| formula | space group | method | remark | result |
|---|---|---|---|---|
| Cmc21 K2S3(100) on P-421c Pd4S(001) | - | ML-r2SCAN+rVV10 | this method failed a lab check | ideal work of separation (W_sep) 1.75 J m-2 |
| inverse spinel In₂MgS₄ | Imma | ML-r2SCAN meta-GGA | - | formation energy per atom -1.03 eV atom⁻¹ |